A machine-learned model estimated all of the following values to approximate the stated functional; they are not calculations or measurements. Some random noise has been added.

For reference, the ML-estimated HSE06 hybrid DFT pairing energy (neutral defects, positive means attraction) for the Cu–Ga complex (Cu_Ge–Ga_Ge) in zinc blende Si0.5Ge0.5 (ordered alloy) is 0.28 eV.
When the defect in diamond cubic Si (Fd-3m) made by adding tantalum at an interstitial site to the vacancy-dopant cluster P4V is treated with ML-estimated HSE06 hybrid DFT, the attachment energy (one extra neutral interstitial joining a neutral cluster, positive if bound) is 1.58 eV.
Within ML-estimated HSE06 hybrid DFT, the complex binding energy for neutral pair from neutral constituents (isolated defects minus complex) for the Cr(Ge)–Hf(i) complex in Ge comes to about 2.3 eV.
As for Cd on Si's site next to F on Ge's site in zinc-blende SiGe (F-43m, an ordered alloy), the binding energy E_b (neutral defects, positive means attraction) with ML-estimated HSE06 hybrid DFT comes out at 2.1 eV.
Note that the ML-estimated HSE06 hybrid DFT binding energy for neutral pair from neutral constituents (positive means attraction) for the Pdᵢ-Hf_Ge complex in diamond-cubic Ge (Fd3̄m, cubic) is 1.04 eV.
With exchange and correlation described by ML-estimated HSE06 hybrid DFT, the interstitial-to-cluster binding energy for the Ti_i defect added to the dopant-decorated vacancy Ga3V in Si (remark: all defects neutral) is 1.6 eV.
The ML-estimated HSE06 hybrid DFT number for the cluster binding energy (isolated neutral vacancy and dopants minus the neutral cluster) of a vacancy whose nearest neighbours include one Mg and two Al in Si is 4.18 eV.
